1. orthorhombic Ba₁₁Ir₃O₂₂ in C222₁, no. 20, point defect V_Ba: ML-r2SCAN with HSE06 band edges (remark: further charges may be stable) (−/0) charge transition level above the VBM 0.47 eV
2. monoclinic gallium sesquioxide in C2/m, no. 12, point defect Mg_Ga: ML-r2SCAN (remark: further charges may be stable) (−/0) charge transition level above the VBM 1.10 eV
3. orthorhombic AlGaO₃ in Pna2₁, no. 33, point defect Mg_Ga: ML-r2SCAN with HSE06 band edges (remark: further charges may be stable) (−/0) charge transition level above the VBM 1.78 eV
4. triclinic Zr₃Ac₄O₁₂ in P1, no. 1, point defect Nb_Zr: ML-HSE06 (remark: further charges may be stable) (−/0) charge transition level above the VBM 4.57 eV
5. orthorhombic GaCa₂SbN₄ in Pmn2₁, no. 31, point defect Nᵢ: ML-HSE06 (remark: further charges may be stable) (−/0) charge transition level above the VBM 1.82 eV
6. orthorhombic germanium(II) selenide in Pmn2₁, no. 31, point defect Geᵢ: ML-HSE06 (remark: further charges may be stable) (−/0) charge transition level above the VBM 0.89 eV
7. Ga2GeSe in I-42d, Rh on Ga's site: ML-r2SCAN with HSE06 band edges (remark: further charges may be stable) (−/0) charge transition level above the VBM 0.72 eV
8. LaOF in P4/nmm, Mg on La's site: ML-DD-RSH-CAM (remark: further charges may be stable) (−/0) charge transition level above the VBM 2.22 eV
9. Cd7Zn8SnSe8S8 in P1, Ge on Se's site: ML-r2SCAN+rVV10 with HSE06 band edges (remark: further charges may be stable) (−/0) charge transition level above the VBM 0.68 eV
10. monoclinic GaCuBaF₆ in C2, no. 5, point defect Baᵢ: ML-r2SCAN with HSE06 band edges (remark: further charges may be stable) (−/0) charge transition level above the VBM 2.90 eV
11. BaWTeO5F2 in P21/c, interstitial H: ML-r2SCAN with HSE06 band edges (remark: further charges may be stable) (−/0) charge transition level above the VBM 4.09 eV
12. triclinic TiRb₂Se₂S in P1̄, no. 2, point defect V_Ti: ML-r2SCAN+rVV10 with HSE06 band edges (remark: further charges may be stable) (−/0) charge transition level above the VBM 1.64 eV
13. CaAgSeF in P4/nmm, Ag vacancy: ML-r2SCAN with HSE06 band edges (remark: further charges may be stable) (−/0) charge transition level above the VBM 0.05 eV
14. orthorhombic Cd₃SeS₂ in Fdd2, no. 43, point defect Se_Cd: ML-r2SCAN+rVV10 with HSE06 band edges (remark: further charges may be stable) (−/0) charge transition level above the VBM 1.77 eV
15. SrTeO3 in P21/m, Cl on O's site: ML-HSE06 (remark: further charges may be stable) (−/0) charge transition level above the VBM 2.88 eV
16. tetragonal ordered Mg₀.₄Cd₀.₆Te₀.₂S₀.₈ in I4̄m2, no. 119, point defect N_S: ML-r2SCAN+rVV10 with HSE06 band edges (remark: further charges may be stable) (−/0) charge transition level above the VBM 0.24 eV
17. trigonal Mo₂YFrO₈ in P3̄m1, no. 164, point defect Oᵢ: ML-DD-RSH-CAM (remark: further charges may be stable) (−/0) charge transition level above the VBM 5.36 eV
18. rhombohedral AgBa₂As in R3̄m, no. 166, point defect V_As: ML-r2SCAN+rVV10 with HSE06 band edges (remark: further charges may be stable) (−/0) charge transition level above the VBM 1.31 eV
19. In7AlP8 in F-43m, Si on P's site: ML-r2SCAN with HSE06 band edges (remark: further charges may be stable) (−/0) charge transition level above the VBM 0.21 eV
20. monoclinic AlCaGeN₃ in Cc, no. 9, point defect Al_Ge: ML-HSE06 (remark: further charges may be stable) (−/0) charge transition level above the VBM 0.68 eV
21. monoclinic AuHgKS₂ in P2/c, no. 13, point defect Hg_Au: ML-HSE06 (remark: further charges may be stable) (−/0) charge transition level above the VBM 1.60 eV
22. YMgInSe4 in Imma, N on Se's site: ML-DD-RSH-CAM (remark: further charges may be stable) (−/0) charge transition level above the VBM 0.63 eV
23. tetragonal TaAt₂Cl₂ in I4̄m2, no. 119, point defect Se_Cl: ML-HSE06 (remark: further charges may be stable) (−/0) charge transition level above the VBM 0.89 eV
24. monoclinic ordered BeGeAs₁.₅P₀.₅ in C2, no. 5, point defect O_As: ML-HSE06 (remark: further charges may be stable) (−/0) charge transition level above the VBM 0.61 eV